Estimates for ideal, clean interfaces

When cubic NaBr(100) covered by tetragonal Ti2N(210) is calculated with estimated r²SCAN+rVV10 (remark: this method failed a lab check: work of separation), the work of separation W_sep is 0.57 J/m2. We ran estimated r²SCAN+rVV10 on Fm-3m LaSb(100) on Pnma BiF3(010) (remark: this method failed a lab check: work of separation) and found that its work of separation W_sep is 0.82 J/m2. When CsCl-type PrMg(111) covered by hexagonal TaSi2(0001) is calculated with estimated r²SCAN+rVV10, the work of separation W_sep is 2.65 J/m2. When La(111) in contact with Ti-ended 211 MAX-type Ti2GaC(0001) is calculated with estimated r²SCAN+rVV10 (remark: this method has passed no lab check, and failed one on pairs that react), the work of separation W_sep is 2.76 J/m2. We ran estimated r²SCAN+rVV10 on orthorhombic Y4C5(100) covered by orthorhombic ScGe2(010) and found that its work of separation W_sep is 1.88 J/m2. We ran estimated r²SCAN+rVV10 on Pnma BaH2(001) on I4/mmm Ba2ZnN2(101) and found that its work of separation W_sep is 1.19 J/m2. When Y(0001) in contact with Si-ended A15-type Mo3Si(110) is calculated with estimated r²SCAN+rVV10 (remark: this method has passed no lab check, and failed one on pairs that react), the work of separation W_sep is 3.18 J/m2. When tetragonal Zr9S2(101) covered by tetragonal TiAl3(112) is calculated with estimated r²SCAN+rVV10, the work of separation W_sep is 2.84 J/m2. We ran estimated r²SCAN+rVV10 on tetragonal Sr3Ti2O7(001) covered by cubic CeO2(110) and found that its work of separation W_sep is 0.83 J/m2. We ran estimated r²SCAN+rVV10 on tetragonal CuInS2(110) covered by cubic SrTl(110) (remark: this method failed a lab check: work of separation) and found that its work of separation W_sep is 1.58 J/m2. We ran estimated r²SCAN+rVV10 on rutile-type RuO2(100) covered by A15 Cr3Si(110) and found that its work of separation W_sep is 6.12 J/m2. When 3C-Ag(111) covered by B2 TbZn(110) is calculated with estimated r²SCAN+rVV10, the work of separation W_sep is 2.17 J/m2. When tetragonal Cu2CdGeSe4(001) covered by tetragonal YSi2(001) is calculated with estimated r²SCAN+rVV10 (remark: this method failed a lab check: work of separation), the work of separation W_sep is 1.23 J/m2. We ran estimated r²SCAN+rVV10 on cubic LaAlO3(110) covered by zinc-blende BN(110) and found that its work of separation W_sep is 2.07 J/m2. When cubic ZnS(111)B covered by hexagonal C(0001) is calculated with estimated r²SCAN+rVV10 (remark: this method failed a lab check: work of separation), the work of separation W_sep is 0.31 J/m2. When P63/mmc Ru(0001) on I4/mcm Hf2Ge(211) is calculated with estimated r²SCAN+rVV10, the work of separation W_sep is 4.54 J/m2. When orthorhombic FeAl3Si2(001) covered by cubic YPt3(100) is calculated with estimated r²SCAN+rVV10, the work of separation W_sep is 5.32 J/m2. We ran estimated r²SCAN+rVV10 on cubic Li2S(110) covered by monoclinic LaTaO4(100) and found that its work of separation W_sep is 1.38 J/m2. We ran estimated r²SCAN+rVV10 on B32 LiGa(110) covered by hexagonal TaS2(0001) and found that its work of separation W_sep is 1.24 J/m2. When Ni(001) on Ta3N5(011) (pseudobrookite structure) is calculated with estimated r²SCAN+rVV10 (remark: this method failed its lab check), the work of separation W_sep is 2.39 J/m2. When 3C-Ag(111) covered by rhombohedral NiS(11-20) is calculated with estimated r²SCAN+rVV10, the work of separation W_sep is 1.43 J/m2. We ran estimated r²SCAN+rVV10 on orthorhombic HfSi(110) covered by cubic Ni3Ge(100) and found that its work of separation W_sep is 4.55 J/m2. We ran estimated r²SCAN+rVV10 on cubic YPd3(111) covered by CaF2-type NiSi2(111) and found that its work of separation W_sep is 2.94 J/m2. When I4/mcm Co2B(110) on Fm-3m Cs2ZrCl6(111) is calculated with estimated r²SCAN+rVV10 (remark: this method failed a lab check: work of separation), the work of separation W_sep is 0.78 J/m2.